ML-r2SCAN with hybrid band edges gives Ga₂AsP with an amorphous Al₀.₉Ho₀.₁O₀.₉₁N₀.₃₉ overlayer (remark: a learned potential made the glass; this method failed a lab check; 4f levels left out) an electron barrier of 1.46 eV. ML-r2SCAN+rVV10 gives 45.8SrO-20.5Ta₂O₅-33.7SiO₂ glass (mol%) (remark: a learned potential made the glass) a Young's modulus of 67 GPa. ML-r2SCAN predicts that Al11Cd6Si3Ni3Ag9 in P4/nmm has a formation energy of -0.15 eV/atom. ML-r2SCAN+rVV10 predicts that amorphous Nb70Ti23Hf7 oxide (remark: a learned potential made the glass) has a formation energy of -3.01 eV/atom.